## NaReO4 in P3121
ML-r2SCAN meta-GGA results
estimated bandgap: 4.8 eV

## Pb3V2O9 in C2/c
ML-r²SCAN+U results
estimated bandgap: 1.7 eV